Machine-learning estimates for real and hypothetical materials.

Calculations on Ag7ScCr8O28 (space group #5) with ML-HSE yield a predicted band gap of 1.5 eV. Calculations on Ti5C4N (space group #71) with ML-r2SCAN+rVV10 yield a plasma frequency of 4.4 eV. With ML-r2SCAN+rVV10, we obtain for amorphous Al29.4Ge8.8O61.8 (remark: a learned potential made the glass) a density of 3.6 g/cm³. Calculations on a GaAs/In0.5625Al0.1875Ga0.25As heterostructure, coherently strained to (110)-oriented Ge with ML-HSE06 + spin-orbit coupling (remark: this method failed a lab check) yield a hole barrier from the first layer into the second of -0.1 eV. With an ML model of a learned potential, we obtain for amorphous GeTeSe (atomic ratio Ge:Te:Se = 26:28:46) a density of 4.5 g/cm³. With ML-HSE, we obtain for amorphous Si22.9Mg20.3O38N18.7 (remark: a learned potential made the glass) a predicted gap with tail states of 4.2 eV. With ML-r2SCAN+U, we obtain for FeIr3Ba6O14 (space group #38) a shear modulus of 53 GPa. Calculations on UF3Cl (space group #12) with ML-r2SCAN+rVV10 yield a mean electron effective mass of 11 electron masses. With ML-r2SCAN on a learned potential's paths, we obtain for copper diffusing interstitially in InCu3BaS4 (space group #40) (ion charge: 1, path: the easiest) a migration barrier of 0.2 eV. Calculations on the (010) face of AgPt2Y3 (space group #7) with ML-RPBE yield an adsorption energy of C by RPBE of 2.7 eV. With ML-r²SCAN, we obtain for Ra2SrWO6 (space group P4mm) a formation energy of -2.9 eV per atom. With ML-r2SCAN+rVV10, we obtain for P63/mmc TaS2(0001)/Fm-3m Pd(111) (remark: this method failed a lab check) a work of separation of 1.9 J/m². With ML-r²SCAN, we obtain for PbCaTe2 (space group #166) a hole mass of 0.5 m_e. With ML-r²SCAN, we obtain for Sr2Cu4Sb3As (space group P-4m2) a bulk modulus of 69 GPa. Calculations on the (100) face of CoY2F8 (space group #12) (from the bulk band edges) with ML-r2SCAN+U yield an ionization potential of 7.2 eV. With ML-r2SCAN with HSE06 band edges, we obtain for Se vacancy in CuAlSeS (space group I212121) (in the growth that favours it most) (remark: further charges may be stable) a formation energy with Fermi level in mid gap of 2.4 eV. With ML-r²SCAN, we obtain for the (100) face of Th2Fe4Mg (space group #136) a work function of 3.3 eV. With ML-r2SCAN+rVV10, we obtain for 1L-GaTe contacted by Mg(10-10) a unrelaxed work of separation of 0.3 J/m². Calculations on the (010) face of Mn10Te2SeS7 (space group #55) with ML-r2SCAN+rVV10 yield an ionization potential of 5.0 eV. Calculations on the (110) face of Rh14CsTe2 (space group #123) with ML-r2SCAN+rVV10 yield a work function of 3.8 eV. With ML-r²SCAN, we obtain for Ga7Pt4Na3 (space group #71) a bulk modulus of 81 GPa. Calculations on amorphous GeSbTe (atomic ratio Ge:Sb:Te = 47:19:34) with ML-r2SCAN with HSE06's shift (remark: a learned potential made the glass; this method failed a lab check) yield a predicted Tauc gap of 0.3 eV. Calculations on Be2As3PO12 (space group P213) with ML-r2SCAN+rVV10 yield a predicted band gap of 4.6 eV. With ML-r²SCAN, we obtain for the amorphous SiO2/HfO2 interface modified by an oxide layer of 75 at.% Ac and 25 at.% Rb on a cation basis (remark: a learned potential made the glass; this method failed a lab check; the HfO2 is largely crystalline) a threshold shift of -0.96 V. With ML-r2SCAN+rVV10, we obtain for P63mc GaN(10-10) on P63/mmc WSe2(0001) (remark: this method failed a lab check) a work of separation of 0.4 J/m². Calculations on the (211) surface of CsPaO3 (space group Fd-3m) with an ML model of the study of adsorption in HSE06+D4 (starting from r2SCAN's structures) yield an adsorption energy of H by HSE06+D4 of -0.3 eV. With ML-r²SCAN, we obtain for BiGaGe7O18 (space group P-1) (at 300 K) an isotopically pure lattice thermal conductivity of 17 W/(m K). Calculations on W3Pu3Y6N16 (space group #6) with ML-r²SCAN yield a formation energy of -1.4 eV per atom. Calculations on C19H15N3O (space group #2) with ML-r2SCAN+rVV10 yield a formation energy of 0.0 eV per atom. With ML-r²SCAN, we obtain for BaTa on amorphous ZrO2 (remark: a learned potential made the glass; this method failed a lab check) an effective work function of 3.5 eV. With ML-r2SCAN+rVV10, we obtain for amorphous B9.3W8.3Nb7.4Si5.9O69.1 (remark: a learned potential made the glass) a density of 3.7 g/cm³. With ML-r2SCAN with HSE06 band edges, we obtain for F on O's site in K6Si2O7 (space group P21/c) (remark: further charges may be stable) a transition level above valence band (+1/0) of 4.4 eV.